Learned estimates of DFT results for real and hypothetical materials (not simulated directly)

We ran ML-r2SCAN+U on NaV₄O₁₀ (P1) and found that its Young's modulus is 82 GPa.
When an orthorhombic BaBr₂(100)/hexagonal AlN(10-10) stack is calculated with ML-r2SCAN+rVV10, the dipole-induced potential shift at the interface is 0.17 eV.
When Cu₂BeSiS₄ (I-42m) is calculated with ML-DFT (r2SCAN), the largest thin-film piezoelectric coefficient e_31,f is 0.102 C m⁻².
We ran ML-hybrid DFT (HSE06) on Mn on the Sn site in HfSnS₃ (Pnma) (remark: further charges may be stable) and found that its (0/+1) level's depth below the conduction band minimum is 1.51 eV.
When Ca₂KF₆ (P-1) (at T = 300 K) is calculated with ML-DFT (r2SCAN), the percentage contribution of four-phonon processes to the scattering of heat-carrying phonons is 12.0.
We ran ML-r2SCAN+rVV10 on P21/c Bi2O3(11-1) on P42/mnm MgF2(101) and found that its shortest interatomic distance across the interface is 2.07 angstrom.
When ScUO₃ (Cmcm) is calculated with ML-DFT (r2SCAN), the phonon free energy at 1000 K is -245 meV per atom.
When Tl₆H₁₈Cl₃InO₃S₃ (P-1) is calculated with ML-r2SCAN+rVV10 shifted to the HSE06 gap, the estimated optical absorption onset relative to E_g is 0.162 eV.
When W(110)/rock salt-type NbN(110) is calculated with ML-r2SCAN+rVV10 (remark: this method failed a lab check), the interfacial work of adhesion (bounded above by 2γ of the metal) is 4.46 J/m2.
We ran ML-DFT (r2SCAN) on Ca₂Pt₃AuSc₄ (P-4m2) and found that its longitudinal sound velocity v_L is 3.83 km s⁻¹.
We ran ML-DFT (r2SCAN) on La₃Ce₃IrO₁₂ (I2₁2₁2₁) (at T = 300 K) and found that its κ-weighted median phonon speed is 2.74 km s⁻¹.
When La3As5O12 (I-43m) is calculated with ML-DFT (r2SCAN), the minimum phonon thermal conductivity is 0.813 W/mK.
We ran ML-DFT (r2SCAN) on Ca₄AcZn₉Ir₃Ru (P-1) and found that its cohesion energy is 3.29 eV atom⁻¹.
When Pd3(VO4)2 (P-1) is calculated with ML-DFT (r2SCAN), the K/G is 2.15.
When Ta₄Fe₂Si (Fd-3m) is calculated with ML-DFT (r2SCAN), the estimated band gap with SOC is 0.00 eV.
We ran ML-r2SCAN+rVV10 on K₂BaCl₄ (I4/mmm) and found that its estimated minimum direct band gap with spin-orbit coupling is 5.31 eV.
We ran ML-DFT (r2SCAN) on La₂ScTiO (P4/mmm) and found that its smallest principal Drude plasma energy ħω_p is 2.19 eV.
When Rb₄La₃SbS₈ (R-3m) is calculated with ML-hybrid DFT (HSE06), the estimated minimum direct band gap with spin-orbit coupling is 2.95 eV.
When CaAlAu₂ (P-3m1) is calculated with ML-DFT (r2SCAN), the largest principal value of ω_p is 6.84 eV.
When MgRu₂Sb₂ (I4/mmm) is calculated with ML-DFT (r2SCAN), the maximum sphere-projected spin moment is 0.33 μB.
When Rb₂UHSI₇ (P1) is calculated with ML-r2SCAN+rVV10, the estimated minimum vertical gap between the valence and conduction bands is 1.03 eV.
When Ba₂Mg₆PdZn (Fm-3m) is calculated with ML-DFT (r2SCAN), the density of states at the Fermi level with spin-orbit coupling is 0.376 per eV per atom.
When YMg₁₄Ga₃Ag (P-4m2) is calculated with ML-DFT (r2SCAN) (remark: probably metallic, and in good metals electrons carry most of the heat), the minimum phonon thermal conductivity is 0.807 W/mK.
When LaGe₄ (Imma) is calculated with ML-DFT (r2SCAN), the Young's modulus is 97 GPa.
When Ba₃La₃Al₂Ge₄ (Cm) is calculated with ML-DFT (r2SCAN), the interband contribution to ε_2 at 0.75 eV is 16.5.
We ran ML-r2SCAN with spin–orbit coupling on MgSi₁₆O₃₂ (P2/m) and found that its valence-band spin splitting Δ_v is 0.00 meV.
When Cu₂Fe₂CoRhAl₂ (P-4m2) is calculated with ML-DFT (r2SCAN), the Θ_D is 431 K.
We ran ML-r2SCAN+rVV10 on K₃NaTe₂ (P-3) (at T = 300 K) and found that its lattice thermal conductivity along [001] is 1.01 W/mK.
When amorphous As₀.₅₂Se₀.₄₈ is calculated with ML-r2SCAN+rVV10 (remark: a learned potential made the glass), the mean nearest-neighbour bond distance is 2.441 angstrom.
When HfTiNb₆O₁₈ (P-1) is calculated with ML-r2SCAN+U and HSE06, the high-frequency polarizability α_∞ is 47.2 Å³ per formula unit.
We ran ML-DFT (r2SCAN) on Y₂AlTaO₇ (Imma) and found that its average longitudinal optical (LO) phonon energy is 71.6 meV.
When Cs₂Rb₂HgTe₂ (R-3m) is calculated with ML-hybrid DFT (HSE06), the estimated minimum vertical gap between the valence and conduction bands is 2.76 eV.